Estimated by a model fitted to DFT

We ran surrogate r2SCAN on Co(i)^+1 in Al2O3 [C2/m] (θ-phase) and found that its energy barrier for diffusion (excluding formation) is 0.28 eV. We ran estimated HSE06 on Si on the O site next to a Cu atom at an interstitial site in monoclinic HfO2 [P21/c] and found that its binding energy of the complex formed via Si_O(0) + Cu_i(+1) → Si_O–Cu_i(+1) is 1.06 eV. When diffusing O interstitials in charge state +2 in SiC (4H) is calculated with ML-estimated HSE06, the long-range migration barrier is 3.17 eV. When Sr replacing a Zr atom beside Sn substituting for Zr in monoclinic ZrO2 [P21/c] is calculated with estimated HSE06 (remark: shallow levels aren't counted), the transition level above valence band (-2/-4) is 4.57 eV.